ML estimates for possibly hypothetical materials:

[ML-r2SCAN+rVV10] Fddd SrN6(113) on I4/mmm Bi2O2Se(112) (remark: this method failed a lab check): ideal work of separation (W_sep) = 0.46 J/m2
[ML-RPBE] YPdBi2 (P4/nmm), (101) surface: RPBE-calculated oxygen adsorption energy ΔE_O* = -0.81 eV
[ML-r2SCAN] Ru2ScPa (Fm-3m), neutral Ru-site vacancy, ruthenium-rich environment: defect formation energy = 1.29 eV
[ML-HSE06+SOC] GaAs0.0625P0.9375/In0.5Al0.0625Ga0.4375As0.3125P0.6875 heterojunction, coherently strained to (001)-oriented GaSb (remark: this method failed a lab check): conduction-band edge of In0.5Al0.0625Ga0.4375As0.3125P0.6875 above that of GaAs0.0625P0.9375 = 0.15 eV
[ML-r2SCAN+rVV10] (10-17) As2Se2S surface (R-3m), from the bulk band edges: IP = 5.21 eV
[ML-r2SCAN] amorphous SiO2/HfO2 with an oxide layer of 75% Sm and 25% Ga (remark: a learned potential made the glass; this method failed a lab check; the HfO2 is largely crystalline): Vth shift = -0.390 V
[ML-r2SCAN] Tc (P63/mmc), antimony dissolved at low concentration: ΔH_sol (elemental solute reference) = 0.38 eV
[ML-HSE06] Mo7CuCa24O48 (P1): predicted bandgap = 1.77 eV